Compound; Symmetry; Method; Result
triclinic Ga20Cu3Ni2Mo2Ir3; P-1, #2; ML-r2SCAN; average acoustic velocity 2.96 km s⁻¹
tetragonal CrGaZr; P4_2/mmc, #131; ML-r2SCAN; lowest plasmon energy 16.2 eV